## Co4Tl4Nb3TaS20 [I-4m2]
ML-HSE06+D3 results
E_form: -0.62 eV per atom